Surrogate-model predictions

With surrogate HSE06, we obtain for the V_Hf-Ge_Hf associate in ordered Hf0.5Zr0.5O2 (space group Pc, #7) (an ordered alloy) (remark: shallow levels aren't counted) a (-1/-2) thermodynamic transition level below the conduction band edge of 3.78 eV. Calculations on the Cl_i-Li_Al associate in AlN with estimated HSE06 (remark: shallow levels aren't counted) yield a (+2/+1) thermodynamic transition level below the conduction band edge of 5.49 eV.